{"compound": "Sc2HgTe4", "space_group": "C2/m, No. 12", "system": "Ni_Sc", "method": "ML-r2SCAN+rVV10 with HSE06 band edges", "remark": "further charges may be stable", "(0/-) acceptor level above the valence band [eV]": 0.18}
{"compound": "amorphous Co51P42Zr7", "method": "ML-r²SCAN", "remark": "a learned potential made the glass", "ρ [g cm⁻³]": 6.70}